Estimates for ideal, clean interfaces

compound, functional, remark, separation work [J/m^2]
Fm-3m LaS(100) on P63/mmc PtSb(10-10), ML-estimated r2SCAN+rVV10, -, 1.48
film of Ni₃Si(100) [Pm-3m] on BaHCl(001) [P4/nmm], ML-estimated r2SCAN+rVV10, this method failed a lab check: work of separation, 0.82
film of ScPt₃(111) [Pm-3m] on AgBr(100) [Fm-3m], ML-estimated r2SCAN+rVV10, this method failed a lab check: work of separation, 1.36
I41/amd Sn(101) on Ia-3 Tm2O3(110), ML-estimated r2SCAN+rVV10, this method failed a lab check: work of separation, 1.04